Within ML-r²SCAN, a Sr3Mn gate on a-ZrO2 (remark: a learned potential made the glass; this method failed a lab check) is found to have a metal gate effective work function of 3.55 eV.

a crystalline AlV gate on a-HfO2, with 7 interfacial O atoms per nm² was studied in ML-r²SCAN (remark: a learned potential made the glass; this method failed a lab check), where its metal gate effective work function equals 3.81 eV.

a crystalline NiW gate on a-Al2O3 was studied in ML-r²SCAN (remark: a learned potential made the glass; this method failed a lab check), where its metal gate effective work function equals 4.38 eV.

Within ML-r²SCAN, Cu3Ba on amorphous Al2O3 (remark: a learned potential made the glass; this method failed a lab check) is found to have a metal gate effective work function of 3.34 eV.

a Hf3Si gate on a-ZrO2 was studied in ML-r²SCAN (remark: a learned potential made the glass; this method failed a lab check), where its metal gate effective work function equals 3.72 eV.

an Ir3Ru gate on a-HfO2 was studied in ML-r²SCAN (remark: a learned potential made the glass; this method failed a lab check), where its metal gate effective work function equals 4.66 eV.

a crystalline W3Al gate on a-Al2O3 was studied in ML-r²SCAN (remark: a learned potential made the glass; this method failed a lab check), where its metal gate effective work function equals 4.21 eV.

a crystalline Ti3Mg gate on a-HfO2 was studied in ML-r²SCAN (remark: a learned potential made the glass; this method failed a lab check), where its metal gate effective work function equals 3.56 eV.

Within ML-r²SCAN, a CoMg gate on a-HfO2 (remark: a learned potential made the glass; this method failed a lab check) is found to have a metal gate effective work function of 3.30 eV.

Within ML-r²SCAN, a RhFe gate on a-ZrO2 (remark: a learned potential made the glass; this method failed a lab check) is found to have a metal gate effective work function of 4.53 eV.

Within ML-r²SCAN, a Mg3V gate on a-SiO2 (remark: a learned potential made the glass; this method failed a lab check) is found to have a metal gate effective work function of 3.38 eV.

a Nb3Ta gate on a-Al2O3 was studied in ML-r²SCAN (remark: a learned potential made the glass; this method failed a lab check), where its metal gate effective work function equals 3.86 eV.

Within ML-r²SCAN, a crystalline Au3Ag gate on a-Al2O3 (remark: a learned potential made the glass; this method failed a lab check) is found to have a metal gate effective work function of 5.01 eV.

Within ML-r²SCAN, an Al3Zr gate on a-ZrO2 (remark: a learned potential made the glass; this method failed a lab check) is found to have a metal gate effective work function of 3.69 eV.

Within ML-r²SCAN, a Tc3Ru gate on a-HfSiO4 (remark: a learned potential made the glass; this method failed a lab check) is found to have a metal gate effective work function of 4.38 eV.

a crystalline Hf3MoC4 gate on a-ZrO2 was studied in ML-r²SCAN (remark: a learned potential made the glass; this method failed a lab check), where its metal gate effective work function equals 4.01 eV.